{"formula": "CuNiFe4O8", "sg": "C2/m", "xc": "ML-r2SCAN+U and HSE06", "ε_s": 13.4}
{"formula": "Ca2PaSi26As18P3", "sg": "P3", "xc": "ML-r2SCAN+rVV10", "ε_s": 13.3}
{"formula": "KHI2", "sg": "Pnnm", "xc": "ML-r²SCAN", "ε_s": 7.2}
{"formula": "triclinic BeCu2SiTe2S2", "sg": "No. 2", "xc": "ML-r²SCAN", "ε_s": 10.2}
{"formula": "trigonal Sn3Sr6O14", "sg": "No. 143", "xc": "ML-PBEsol+U", "ε_s": 12.8}
{"formula": "trigonal VScTlCl6", "sg": "No. 163", "xc": "ML-r2SCAN+U+rVV10 and HSE06", "ε_s": 7.6}
{"formula": "orthorhombic HoCs2F5", "sg": "No. 62", "xc": "ML-r2SCAN0", "ε_s": 7.2}
{"formula": "monoclinic CaN", "sg": "No. 12", "xc": "ML-r2SCAN+rVV10 and HSE06", "ε_s": 12.5}
{"formula": "triclinic Ca4P6O19", "sg": "No. 2", "xc": "ML-r²SCAN", "ε_s": 8.8}
{"formula": "triclinic K4Hf2O2F10", "sg": "No. 2", "xc": "ML-r2SCAN+rVV10 and HSE06", "ε_s": 6.8}
{"formula": "tetragonal In2BiTe4", "sg": "No. 126", "xc": "ML-r2SCAN and r2SCAN+rVV10", "ε_s": 19.1}
{"formula": "KHBr2", "sg": "P21/c", "xc": "ML-r2SCANh", "ε_s": 6.11}
{"formula": "monoclinic AuAsO4", "sg": "No. 15", "xc": "ML-r²SCAN", "ε_s": 5.89}
{"formula": "monoclinic Nd2AcRa2BaF15", "sg": "No. 9", "xc": "ML-r²SCAN", "ε_s": 11.5}
{"formula": "orthorhombic HgSr2SbAs", "sg": "No. 36", "xc": "ML-r2SCAN and r2SCAN+rVV10", "ε_s": 20.1}
{"formula": "Cd(H2AsO2)2", "sg": "C2/c", "xc": "ML-r2SCAN and r2SCAN+rVV10", "ε_s": 5.59}